Estimated by a model fitted to DFT

estimated HSE06 predicts that one F atom in place of a host O atom paired with Cd occupying one Hf site at nearest-neighbour distance in monoclinic HfO2 (remark: shallow levels aren't counted) has a 0/-1 transition level relative to the CBM (downward) of 4.81 eV.